{"compound": "β-Al0.75In0.5Ga0.75O3/β-Al0.25In0.5Ga1.25O3 on β-In0.25Ga1.75O3(001)", "method": "an ML model of a dielectric-dependent hybrid+SOC", "remark": "this method failed a lab check", "CBO (β-Al₀.₂₅In₀.₅Ga₁.₂₅O₃ − β-Al₀.₇₅In₀.₅Ga₀.₇₅O₃) [eV]": -0.22}
{"compound": "Zn₂BiVO₆", "space_group": "R3", "method": "ML-HSE06", "modulus of rigidity (G) [GPa]": 33.6}
{"compound": "a-Zr₀.₉Ga₀.₁O₁.₉₅/Ga₂AsSb gate stack", "method": "ML-r2SCAN with hybrid band edges", "remark": "a learned potential made the glass; this method failed a lab check", "electron tunneling barrier [eV]": 1.96}
{"compound": "TiBiWOx glass (Ti:Bi:W = 70:18:12)", "method": "ML-r2SCAN", "remark": "a learned potential made the glass", "static dielectric constant": 29.3}
{"compound": "NiSc₂SbO₆", "space_group": "P1", "system": "neutral missing O atom, O-rich chemical potentials", "method": "ML-r2SCAN", "ΔEf [eV]": 3.74}
{"compound": "a-TmO₁.₀₉P₀.₂₇/4H-SiC gate stack", "method": "ML-r2SCAN with hybrid band edges", "remark": "a learned potential made the glass; this method failed a lab check; 4f levels left out", "electron tunneling barrier [eV]": -0.01}
{"compound": "Mn₃SiO₈", "space_group": "Pmc2₁", "method": "ML-r2SCAN+U", "predicted band gap [eV]": 1.47}
{"compound": "NaSc(ClO₃)₄", "space_group": "P1̄", "method": "ML-HSE06", "predicted band gap [eV]": 6.07}